crystal & theory & remark & gravimetric density [g cm⁻³] \\
\hline
glassy (Al2O3)0.37(Ta2O5)0.311(TiO2)0.319 & ML-r2SCAN+rVV10 & a learned potential made the glass & 5.5 \\
glassy Si0.95Mg0.05O1.81N0.1 & ML-r2SCAN+rVV10 & a learned potential made the glass & 2.3 \\
amorphous Si93In7 oxynitride with 35% N & ML-r2SCAN+rVV10 & a learned potential made the glass & 2.9 \\
amorphous Si68Al17Zr15 oxide & ML-r2SCAN+rVV10 & a learned potential made the glass & 2.7 \\
glassy Sb61Te11Se24S4 (at.%) & ML-r2SCAN+rVV10 & a learned potential made the glass & 5.7 \\
glassy Ge14Si28Se58 (at.%) & ML-r2SCAN+rVV10 & a learned potential made the glass & 3.6 \\
amorphous Si45Cu32Li23 oxide & ML-r2SCAN+rVV10 & a learned potential made the glass & 3.1 \\
glassy Ga13As29Te58 (at.%) & ML-r2SCAN+rVV10 & a learned potential made the glass & 5.3 \\
glassy Si0.67Ca0.28Y0.05O0.73N0.65 & ML-r2SCAN+rVV10 & a learned potential made the glass & 3.0 \\
glassy (SnO2)0.395(In2O3)0.198(ZnO)0.323(WO3)0.084 & ML-r2SCAN+rVV10 & a learned potential made the glass & 6.6 \\
glassy SnO2–In2O3–Ga2O3 (73.4 mol% SnO2, 17.7 mol% In2O3, 8.9 mol% Ga2O3) & ML-r2SCAN+rVV10 & a learned potential made the glass & 6.5 \\
glassy (In2O3)0.593(SiO2)0.305(Ga2O3)0.102 & ML-r2SCAN+rVV10 & a learned potential made the glass & 5.9 \\
glassy In2O3–SnO2–Al2O3 (78 mol% In2O3, 16.5 mol% SnO2, 5.5 mol% Al2O3) & ML-r2SCAN+rVV10 & a learned potential made the glass & 6.7 \\
glassy In2O3–HfO2 (83.5 mol% In2O3, 16.5 mol% HfO2) & ML-r2SCAN+rVV10 & a learned potential made the glass & 7.2 \\
glassy SnO2–In2O3–ZnO (72.7 mol% SnO2, 13.6 mol% In2O3, 13.6 mol% ZnO) & ML-r2SCAN+rVV10 & a learned potential made the glass & 6.6 \\
melt-quenched amorphous W34Mo27Fe21Si18 (at.%) & ML-DFT (r2SCAN) & a learned potential made the glass & 12.2 \\
glassy Si0.79B0.19Zr0.02O0.67N0.82 & ML-r2SCAN+rVV10 & a learned potential made the glass & 2.7 \\
amorphous Ge28As6Se66 & ML-r2SCAN+rVV10 & a learned potential made the glass & 4.2 \\
glassy Ga51Ge25Te16S8 (at.%) & ML-r2SCAN+rVV10 & a learned potential made the glass & 5.2 \\
glassy (SiO2)0.857(Al2O3)0.086(P2O5)0.057 & ML-r2SCAN+rVV10 & a learned potential made the glass & 2.3 \\
glassy (CaO)0.857(La2O3)0.143 & ML-r2SCAN+rVV10 & a learned potential made the glass & 3.9 \\
glassy (TiO2)0.552(SiO2)0.299(K2O)0.149 & ML-r2SCAN+rVV10 & a learned potential made the glass & 3.0 \\
amorphous As14S86 & ML-r2SCAN+rVV10 & a learned potential made the glass & 2.3 \\
amorphous Ta85Hf15 oxide & ML-r2SCAN+rVV10 & a learned potential made the glass & 7.8 \\